ML-r²SCAN+rVV10 gives Co2AlSi2 (11-20) on a Li2Se (110) substrate (remark: this method failed a lab check) a work of separation (WoS) of 0.8 J/m². ML-r²SCAN+rVV10 predicts that Ti2N (110) on a HgCdTe2 (100) [zincblende (110)] substrate (remark: this method failed a lab check) has a work of separation (WoS) of 2.8 J/m². ML-r²SCAN+rVV10 gives I41/amd CaCrO4(100) on F-43m GaAs(110) (remark: this method failed a lab check) a work of separation (WoS) of 0.6 J/m². ML-r²SCAN+rVV10 predicts that CoPt (001) on a Ba2ZrS4 (001) substrate (remark: this method failed a lab check) has a work of separation (WoS) of 1.5 J/m².